formula; symmetry; functional; ρ(300 K) [μΩ·cm]
orthorhombic Zr6ON2; Pnnm; ML-PBEsol; 128
RhP3; Im-3; ML-r²SCAN; 55
AuSe5; Cmcm; ML-PBEsol; 50
Ta4Mn3Fe6Ir3; P4/nmm; ML-PBEsol; 61